Surrogate-model predictions

[ML-r²SCAN+rVV10] P-3m1 MgO2H2(0001) on Pnma SrCaSn(100): W_sep = 0.89 J m⁻²
[ML-r²SCAN+rVV10] A15 Nb3Te(111)/trigonal tin diselenide (0001) (remark: this method failed a lab check: work of separation): W_sep = 3.18 J m⁻²